# Predictions of a model fitted to DFT for possibly hypothetical materials

At the ML-r2SCAN+rVV10 level, rubidium bromide (RbBr) (Cmcm, #63) shows a modulus of elasticity in shear of 8 GPa. At the ML-DFT (r2SCAN) level, Sr₂Au₄GaAl₃ (P4̄m2, #115) shows a modulus of elasticity in shear of 27 GPa. According to ML-DFT (r2SCAN), Zn₂Bi₂O₂Se₃ (C2/m, #12) has a modulus of elasticity in shear of 22 GPa. At the ML-DFT (r2SCAN) level, Hf7Mg4Ga7Pd8Pt7Au5 (Pm) shows a modulus of elasticity in shear of 48 GPa. According to ML-DFT (r2SCAN), Pt₃AuZn₈ (I4/mmm, #139) has a modulus of elasticity in shear of 31 GPa. According to ML-DFT (r2SCAN), Sr₄Ce₃PaN₈ (R3̄m, #166) has a modulus of elasticity in shear of 66 GPa. According to ML-DFT (r2SCAN), K₁₇BiW₇O₃₂ (P2₁, #4) has a modulus of elasticity in shear of 12 GPa. According to ML-DFT (r2SCAN), KZrSiO4 (C2/m) has a modulus of elasticity in shear of 53 GPa.